crystal  space group  method  surface formation energy [J/m2]
(001) Pt2Nb4N3I2Cl4 surface  C2/m, monoclinic  ML-r2SCAN+D4  0.11